Estimates, from a fitted model

# ML-estimated volume per atom [Å^3]; ML-estimated heat of formation [eV atom⁻¹]
UNiSn0.85B0.15, 19.4 -0.38
Ti13Th14, 25 -0.07
UO4, 16.3 -2.6
C2/c K2ThW3O12, 14.1 -2.6
Th2Nb2O9, 13.4 -3.5
NdThB5O11, 10.9 -3.2
Cs9U6BiO24, 19.3 -2.9
Ba2ScPa0.85Nb0.15O6, 15.3 -3.7
YbTlPu, 29 -0.37
V2Th4Se13, 24 -1.5
K2ThU3O12, 15.7 -3.3
UFe2B2, 11.5 -0.41
ThB11H15C4Br6, 13.6 -0.44
NdU4Mo5O4, 16.5 -1.4
Th2NbB10, 10.6 -0.66
CsNpH2SO7, 15.0 -2.0